ML estimates (not calculations):

ML-PBEsol gives the (012) face of monoclinic Y8CuTe16S (space group Pc, no. 7) a surface energy of 0.47 J/m2.

ML-r2SCAN predicts that the (10-1) face of monoclinic BaTaF7 (barium tantalum fluoride) (space group P2_1/m, no. 11) has a surface energy of 0.32 J/m2.

ML-r2SCAN predicts that the (113) face of tetragonal Yb2Al2ZnCd2Ge3 (space group P4/nmm, no. 129) has a surface energy of 0.79 J/m2.

ML-r2SCAN+rVV10 predicts that the (11-20) face of rhombohedral HfSBr (space group R3m, no. 160) has a surface energy of 0.87 J/m2.

ML-r2SCAN predicts that the (112) face of tetragonal Li2Y2V8GaSi6 (space group I4mm, no. 107) has a surface energy of 1.72 J/m2.

ML-r2SCAN predicts that the (110) face of tetragonal Zr4HfN4 (zirconium hafnium nitride) (space group I4/m, no. 87) has a surface energy of 2.09 J/m2.

ML-r2SCAN gives the (312) face of tetragonal WNi7C (tungsten nickel carbide) (space group I-4m2, no. 119) a surface energy of 2.38 J/m2.

ML-r2SCAN gives the (10-12) face of hexagonal CrGe3 (chromium germanide) (space group P6_3/mmc, no. 194) a surface energy of 0.72 J/m2.